Machine-learning estimates for known or invented materials (not simulated directly):

[ML-DFT-r2SCAN] LiMn (space group P-6m2): estimated band gap = 0.00 eV